4H-SiC with an amorphous Tm0.6Sc0.4O1.5 overlayer | ML-r²SCAN with hybrid band edges (remark: a learned potential made the glass; this method failed a lab check; 4f levels left out) | electron barrier 0.3 eV